Rough figures, taken from calculations and perturbed at random.

For a system consisting of O-vacancy-assisted migration of O-site S in monoclinic zirconia (net charge 0) (remark: In HSE06, in the smaller cell, the end of a hop relaxed to below the form that HSE06's barrier counts from, so that barrier may be too low by about 0.1 eV), the approximate r²SCAN upper-bound estimate of the (1 0 0) in-plane migration energy barrier is about 2.65 eV.
Within approximate r²SCAN, the upper-bound estimate of the (1 0 0) in-plane migration energy barrier for P migration by the interstitial mechanism in Al2O3 (C2/m, θ-phase, charge +5) (remark: r2SCAN's barrier changed by +0.41 eV from the smaller supercell to the larger, so it may not be converged in the cell's size; In r2SCAN a form with the displaced host atom further from the guest, or the host further rearranged, lies up to 0.6 eV below the lowest compact form) comes to 2.83 eV.
The approximate r²SCAN functional places the three-dimensional diffusion barrier (upper limit) for vanadium diffusing interstitially in rutile tin dioxide (net charge +4, unpaired electrons: 1) at about 0.9 eV.
For C diffusing interstitially in β-silicon nitride (doubly negative), the three-dimensional diffusion barrier (upper limit) at the approximate r²SCAN level of theory is about 2.4 eV.
Going by approximate r²SCAN, the three-dimensional diffusion barrier (upper limit) for Na diffusing interstitially in corundum alumina (singly positive) should be 4.13 eV.
Note that the approximate r²SCAN three-dimensional diffusion barrier (upper limit) for F diffusing interstitially in α-quartz germanium dioxide (singly positive) is about 1.7 eV.
Approximate r²SCAN | Co migration by the interstitial mechanism in HfZrO4 (Pc, ordered ferroelectric, charge 0, unpaired electrons: 1) | three-dimensional diffusion barrier (upper limit) | 3.49 eV
Modelling Ar diffusing interstitially in ordered crystalline IGZO (net charge 0) with approximate r²SCAN, one finds that the three-dimensional diffusion barrier (upper limit) is 3.7 eV.
Here the three-dimensional diffusion barrier (upper limit) for Mo diffusing interstitially in ordered zincblende In0.5Ga0.5As (doubly positive, unpaired electrons: 2) (remark: The search reached its limit of time before it had tried every likely hop, so a lower path is likelier than usual; If the spin changes on the way, to 4 unpaired electrons, the barrier in r2SCAN could be as low as 0.62 eV; If the spin changes on the way, to 4 unpaired electrons, the barrier in HSE06 could be as low as 0.62 eV) is given by approximate r²SCAN as about 0.89 eV.
With approximate r²SCAN, the upper-bound estimate of the (0 1 0) in-plane migration energy barrier for P migration by the interstitial mechanism in HfZrO4 (Pc, ordered ferroelectric, charge -1) is 1.08 eV.
In the case of He diffusing interstitially in θ-alumina (net charge 0), the upper-bound estimate of the (2 0 -1) in-plane migration energy barrier from approximate r²SCAN is about 2.10 eV.
The approximate r²SCAN data give the three-dimensional diffusion barrier (upper limit) for Be diffusing interstitially in ordered zincblende In0.5Ga0.5As (doubly positive) as about 1.28 eV.
The approximate r²SCAN result for the three-dimensional diffusion barrier (upper limit) of vanadium diffusing interstitially in 4H-silicon carbide (net charge 0, unpaired electrons: 1) (remark: The lowest form's or the saddle's largest moves, in the smaller cell and then in HSE06, add up to over 0.8 Å, so HSE06's value is less sure) is 3.5 eV.
If approximate r²SCAN is used for Ar diffusing interstitially in corundum alumina (net charge 0) (remark: The lowest form's or the saddle's largest moves, in the smaller cell and then in HSE06, add up to over 0.8 Å, so HSE06's value is less sure), the resulting three-dimensional diffusion barrier (upper limit) is 2.6 eV.
Checked the approximate r²SCAN upper-bound estimate of the (0 0 1) in-plane migration energy barrier for O-vacancy-assisted migration of O-site Cl in θ-alumina (singly positive) (remark: At the highest saddle the closed shell isn't the lowest electronic state) and got 5.31 eV.
With exchange and correlation described by approximate r²SCAN, the three-dimensional diffusion barrier (upper limit) for B diffusing interstitially in hcp cobalt is about 1.4 eV.
Note on C diffusing interstitially in monoclinic zirconia (net charge +4): upper-bound estimate of the (1 0 0) in-plane migration energy barrier with approximate r²SCAN is about 1.46 eV.
The three-dimensional diffusion barrier (upper limit) that approximate r²SCAN assigns to S migration by the interstitial mechanism in SiC (P63mc, 4H, charge 0) is about 1.83 eV.
